Approximate values from a learned model for materials that may not exist (not calculations):

Task: estimate the ML-r2SCAN+rVV10 result for a film of monoclinic Ta<sub>6</sub>S (10-1) on tetragonal Sr<sub>4</sub>P<sub>2</sub>O (001) (remark: this method failed a lab check).
Answer: separation work 1.6 J/m2

Q: What does ML-r2SCAN+rVV10 give for a film of hexagonal Ba<sub>4</sub>Ta<sub>2</sub>O<sub>9</sub> (0001) on cubic LaN (100), lattice match 2 (remark: this method failed a lab check)?
A: The separation work is 0.6 J/m2.

Task: estimate the ML-r2SCAN+rVV10 result for Fm-3m Pt(111) on Fm-3m YP(100) (remark: this method failed a lab check).
Answer: separation work 2.9 J/m2

Q: What does ML-r2SCAN+rVV10 give for a film of hexagonal PtSn (10-11) on fcc Co (100) (remark: this method failed a lab check)?
A: The separation work is 3.2 J/m2.

Q: What does ML-r2SCAN+rVV10 give for a film of antiperovskite Sr<sub>3</sub>BiN (110) on orthorhombic Ge<sub>2</sub>ON<sub>2</sub> (100) (remark: this method failed a lab check)?
A: The separation work is 2.5 J/m2.

Task: estimate the ML-r2SCAN+rVV10 result for P4/nmm BiOF(001) on P63/m AcBr3(10-10) (remark: this method failed a lab check).
Answer: separation work 0.3 J/m2

Q: What does ML-r2SCAN+rVV10 give for a film of cubic ScSb (100) on tetragonal TeO<sub>2</sub> (101) (remark: this method failed a lab check)?
A: The separation work is 1.0 J/m2.

Task: estimate the ML-r2SCAN+rVV10 result for a film of orthorhombic Ba<sub>2</sub>PdF<sub>6</sub> (100) on cubic NaBr (100) (remark: this method failed a lab check).
Answer: separation work 0.6 J/m2